At the ML-r2SCAN with HSE06 band edges level, zinc incorporated on the oxygen sublattice in KNa₂BO₃ (Pmmn) (remark: further charges may be stable) shows a transition level above valence band (0/-1) of 4.17 eV.
At the ML-r²SCAN level, LiTlZnTe₂ (C2/m) shows a mean lattice thermal conductivity with one isotope of each element at 300 K by the Boltzmann equation in r2SCAN of 0.51 W/(m K).
According to ML-r2SCAN+rVV10, cubic Sc₂O₃ (100) covered by bct In (001) (remark: this method failed a lab check) has a work of separation of 1.01 J/m².
According to ML-r2SCAN, quasi-harmonic to first order, ScSiNi₁₂As₄ (P4/nmm) has a mean linear thermal expansion at 300 K by r2SCAN of 12.7 10⁻⁶/K.
At the ML-r2SCAN+rVV10 level, Ru₂AuSn(210) surface (Fm-3m) shows a work function of 4.69 eV.
According to ML-r²SCAN, the crystalline NbTc/amorphous HfO₂ interface (remark: a learned potential made the glass) has a unrelaxed work of separation of 2.81 J/m².
At the ML-r²SCAN level, Zn₃InPTe₃ (R3m) shows an electronic permittivity by r2SCAN of 8.6.
At the ML-r2SCAN+rVV10 with HSE06 band edges level, the face-centered cubic Rh (110)/tetragonal CaO₂ (001) interface, fit 2 (remark: this method failed a lab check) shows an electron barrier of 3.86 eV.
At the ML-r²SCAN level, AlSnGe₂MoPd₂ (Pm) shows an estimated band gap of 0.00 eV.
At the ML-r²SCAN level, the (100) surface of CsBaAgSb2 (P21/c) shows an adsorption energy of H by r2SCAN of 0.37 eV.
According to ML-HSE06 with spin–orbit coupling, the Si₁₋ₓGeₓ (x = 0.96875)/Si₁₋ₓGeₓ (x = 0.25) heterojunction on a (001) Si substrate (remark: this method failed a lab check) has an electron barrier from the first layer into the second of -0.30 eV.
At the ML-r²SCAN level, a-Zr₀.₇₁Y₀.₂₂La₀.₀₇O₁.₈₅₅ (remark: a learned potential made the glass) shows a static dielectric constant of 23.0.